These calculated values have been blurred a little, so none is exact

crystal  space group  system  functional  remark  result
4H-SiC  -  Si–Cl defect pair (SiC–ClC)  approximate HSE06  -  binding energy (positive if they attract) (between neutral defects) -0.1 eV
ZnSe  -  Li–In defect pair (LiZn–InZn)  approximate HSE06  -  binding energy (positive if they attract) (between neutral defects) 2.46 eV
AlN  -  vacancy–Si defect pair (VAl–SiAl)  approximate HSE06  v_Al can rearrange into a lower defect  binding energy (positive if they attract) (Si_Al(+1) + v_Al(-1) → Si_Al–v_Al(0)) 1.15 eV
alpha-quartz SiO2  -  Ge–B defect pair (GeSi–BSi)  approximate HSE06  -  binding energy (positive if they attract) (B_Si(+1) + Ge_Si(0) → B_Si–Ge_Si(+1)) -0.14 eV
monoclinic HfO2  No. 14  Cu–N defect pair (Cu_i–N_O)  approximate HSE06  the host may rearrange around N_O–Cu_i(-2)  binding energy (positive if they attract) (N_O(-1) + Cu_i(-1) → N_O–Cu_i(-2)) 0.06 eV
GaAs  -  Cu–As defect pair (CuGa–AsGa)  approximate HSE06  -  binding energy (positive if they attract) (Fermi level at the conduction band's bottom) 0.5 eV
Si  -  Ga–C defect pair (GaSi–CSi)  approximate HSE06  -  binding energy (positive if they attract) (Fermi level at the valence band's top) 0.49 eV
MgO  Fm-3m  Sc on Mg's site next to Ti on Mg's site  approximate HSE06  -  binding energy (positive if they attract) (Sc_Mg(0) + Ti_Mg(0) → Sc_Mg–Ti_Mg(0)) 0.7 eV
β-Ga2O3  -  vacancy–Al defect pair (VO–AlGa)  approximate HSE06  -  binding energy (positive if they attract) (between neutral defects) -0.53 eV
cubic BAs  No. 216  vacancy–Si defect pair (VAs–SiAs)  approximate HSE06  Si_As–v_As(-1) can rearrange into a lower defect; v_As(0) can rearrange into a lower defect  binding energy (positive if they attract) (Si_As(-1) + v_As(0) → Si_As–v_As(-1)) -0.01 eV
alpha-Al2O3  -  Ge–Ga defect pair (GeAl–GaAl)  approximate HSE06  -  binding energy (positive if they attract) (Fermi level at mid-gap) 0.29 eV
GaN  -  P–Ca defect pair (PN–CaGa)  approximate HSE06  Ca_Ga–P_N(+5) can rearrange into a lower defect; Ca_Ga–P_N(+5) may not be converged; Ca_Ga–P_N can rearrange into a lower defect  binding energy (positive if they attract) (Ca_Ga(+1) + P_N(+1) + 3 h⁺ → Ca_Ga–P_N(+5)) 3.1 eV
zinc-blende ZnS  -  Al–Ag defect pair (AlZn–AgZn)  approximate HSE06  -  binding energy (positive if they attract) (Fermi level at the conduction band's bottom) 0.31 eV
InGaZnO4  No. 10  Sn–Al defect pair (SnGa–AlGa), ordered alloy  approximate HSE06  -  binding energy (positive if they attract) (between neutral defects) 0.37 eV
m-ZrO2  -  vacancy–La defect pair (VO–LaZr)  approximate HSE06  -  binding energy (positive if they attract) (Fermi level at the conduction band's bottom) -0.09 eV
2H-MoS2  -  W–C defect pair (WMo–CS)  approximate HSE06  -  binding energy (positive if they attract) (C_S(-1) + W_Mo(0) → C_S–W_Mo(-1)) -0.28 eV
cubic Y2O3  No. 206  N–Ca defect pair (NO–CaY)  approximate HSE06  the host may rearrange around Ca_Y–N_O(+5); Ca_Y–N_O(+5) may not be converged; the host may rearrange around Ca_Y(+1)  binding energy (positive if they attract) (Ca_Y(+1) + N_O(+4) → Ca_Y–N_O(+5)) 1.25 eV
ZnO  -  F–F defect pair (FO–FO)  approximate HSE06  -  binding energy (positive if they attract) (between neutral defects) -0.14 eV
C  No. 227  P–O defect pair (PC–OC)  approximate HSE06  -  binding energy (positive if they attract) (O_C(-1) + P_C(0) → O_C–P_C(-1)) 4.99 eV
β-Si3N4  -  O–B defect pair (ON–BSi)  approximate HSE06  -  binding energy (positive if they attract) (B_Si(-1) + O_N(+1) → B_Si–O_N(0)) 2.16 eV
ZrSiO4  No. 141  P–P defect pair (PSi–PSi)  approximate HSE06  -  binding energy (positive if they attract) (P_Si(-1) + P_Si(+1) → P_Si–P_Si(0)) 0.24 eV
zinc-blende SiGe  -  vacancy–B defect pair (VGe–BGe), ordered alloy  approximate HSE06  B_Ge–v_Ge(0) can rearrange into a lower defect; v_Ge(0) can rearrange into a lower defect  binding energy (positive if they attract) (B_Ge(-1) + v_Ge(0) + h⁺ → B_Ge–v_Ge(0)) 0.91 eV
rutile TiO2  P42/mnm  Al on Ti's site next to interstitial H  approximate HSE06  sensitive to the host's soft mode  binding energy (positive if they attract) (between neutral defects) 2.95 eV
HfZrO4  No. 7  O–H defect pair (O_i–H_i), ordered alloy  approximate HSE06  -  binding energy (positive if they attract) (H_i(+1) + O_i(-2) → H_i–O_i(-1)) 0.62 eV